Machine-learning estimates, not calculations

| Crystal | Functional | Remark | Work of separation [J m⁻²] |
|---|---|---|---|
| gold(111)/Ba3As2O8(0001) interface | surrogate r²SCAN+rVV10 | this method failed a lab check: work of separation | 0.47 |